Properties predicted by machine learning for possibly hypothetical materials (not calculations):

Cs2Al2O(OH)6 in Aea2 / ML-r2SCAN meta-GGA / enthalpy of formation: -1.91 eV atom⁻¹
Mg8Zn2Sn3 in Cmmm / ML-r2SCAN meta-GGA / enthalpy of formation: -0.11 eV atom⁻¹
ScHfNb2N4 in No. 160 / ML-r2SCAN meta-GGA / enthalpy of formation: -1.68 eV atom⁻¹
In8Ag9 in P-1 / ML-r²SCAN+D4 / enthalpy of formation: 0.01 eV atom⁻¹
LiSrRhF6 in No. 149 / ML-r2SCAN meta-GGA / enthalpy of formation: -2.94 eV atom⁻¹
Pd2Ag in No. 139 / ML-r2SCAN meta-GGA / enthalpy of formation: -0.03 eV atom⁻¹
Au2NiTe3 in No. 6 / ML-r²SCAN+rVV10 / enthalpy of formation: -0.08 eV atom⁻¹
Ca8Mg15Ta4Nb6N18O21 in No. 1 / ML-r2SCAN meta-GGA / enthalpy of formation: -2.26 eV atom⁻¹
Pr6Ga2Fe4Ni10Sn3 in Cmcm / ML-r2SCAN meta-GGA / enthalpy of formation: -0.36 eV atom⁻¹
Ag2RhO6 in C2/c / ML-r2SCAN meta-GGA / enthalpy of formation: -0.22 eV atom⁻¹
La2NiGe4PdRhO in No. 59 / ML-r2SCAN meta-GGA / enthalpy of formation: -1.13 eV atom⁻¹
FrRb2F3 in No. 71 / ML-r2SCAN meta-GGA / enthalpy of formation: -2.81 eV atom⁻¹